# Output of a DFT surrogate for possibly hypothetical materials

Crystal & Theory & Remark & Separation work [J/m²] \\
\hline
Ba₂OTe(001) [P4/nmm]/SrMoO₄(001) [I4₁/a] interface & ML-r2SCAN+rVV10 & this method failed a lab check & 0.5 \\
RbSmO₂(0001) [R3̄m]/CdSe(100) [F4̄3m] interface & ML-r2SCAN+rVV10 & this method failed a lab check & 0.4 \\
SrSn₂As₂(0001) [R3̄m]/Al(111) [Fm3̄m] interface & ML-r2SCAN+rVV10 & this method failed a lab check & 0.7 \\
TiSi₂(010) [Cmcm]/ZrSi₂(010) [Cmcm] interface & ML-r2SCAN+rVV10 & this method failed a lab check & 4.6 \\
GeSb₂Te₄(0001) [R3̄m]/CdTe(111)A [F4̄3m] interface, coincidence cell 2 & ML-r2SCAN+rVV10 & this method failed a lab check & 0.3 \\
R-3m MgCN2(11-20) on Pm-3m PrMg(100) & ML-r2SCAN+rVV10 & this method failed a lab check & 1.2 \\
Cmcm CaSO4(100) on P-3m1 CaCd2Sb2(10-11) & ML-r2SCAN+rVV10 & this method failed a lab check & 0.4 \\
SrHg(111) [Pm3̄m]/Sr₂Nb₂O₇(010) [Cmc2₁] interface & ML-r2SCAN+rVV10 & this method failed a lab check & 1.1 \\
La₄O₄Se₃(110) [Amm2]/CuGaSe₂(110) [I4̄2d] interface, coincidence cell 2 & ML-r2SCAN+rVV10 & this method failed a lab check & 0.9 \\
Ag₂BaGeS₄(100) [I4̄2m]/Ru(0001) [P6₃/mmc] interface, coincidence cell 2 & ML-r2SCAN+rVV10 & this method failed a lab check & 2.1 \\
Li(110) [Im3̄m]/Zr₃GeO₈(101) [I4̄2m] interface & ML-r2SCAN+rVV10 & this method failed a lab check & 2.1 \\
TiAl(110) [P4/mmm]/CoCr₂O₄(100) [Fd3̄m] interface & ML-r2SCAN+rVV10 & this method failed a lab check & 3.2 \\
Fm-3m NaI(100) on P63/mmc MoTe2(0001) & ML-r2SCAN+rVV10 & this method failed a lab check & 0.2 \\
NbP(101) [I4₁md]/CaF₂(111) [Fm3̄m] interface & ML-r2SCAN+rVV10 & this method failed a lab check & 0.7 \\
F-43m GaSb(100) on R3m GeTe(11-20) & ML-r2SCAN+rVV10 & this method failed a lab check & 0.8 \\
TlBiS₂(101̄4) [R3̄m]/PbClF(001) [P4/nmm] interface & ML-r2SCAN+rVV10 & this method failed a lab check & 0.4 \\
Ba₂SnO₄(001) [I4/mmm]/Cu₃Au(100) [Pm3̄m] interface & ML-r2SCAN+rVV10 & this method failed a lab check & 1.1 \\
V₃Sn(100) [Pm3̄n]/BeO(112̄0) [P6₃mc] interface & ML-r2SCAN+rVV10 & this method failed a lab check & 1.1 \\
MoO₃(100) [Pnma]/CoAl₂O₄(110) [Fd3̄m] interface & ML-r2SCAN+rVV10 & this method failed a lab check & 0.8 \\
Si₃Ge(210) [P4̄m2] [diamond structure (310)]/Pd₂Si(101̄0) [P6̄2m] interface & ML-r2SCAN+rVV10 & this method failed a lab check & 2.6 \\
SrO(100) [Fm3̄m]/MgSe(100) [Fm3̄m] interface & ML-r2SCAN+rVV10 & this method failed a lab check & 0.6 \\
GaF₃(101̄4) [R3̄c]/CaI₂(0001) [P3̄m1] interface & ML-r2SCAN+rVV10 & this method failed a lab check & 0.1 \\
P₂O₅(100) [Pnma]/SrZrN₂(101̄4) [R3̄m] interface & ML-r2SCAN+rVV10 & this method failed a lab check & 0.4 \\
SiTe₂(101̄0) [P3̄m1]/Nb(100) [Im3̄m] interface & ML-r2SCAN+rVV10 & this method failed a lab check & 3.5 \\